Learned estimates of DFT results

Na4Ac3Ti5Ga3O21 (space group No. 62) | ML-r2SCAN | highest longitudinal phonon frequency at gamma: 850 cm-1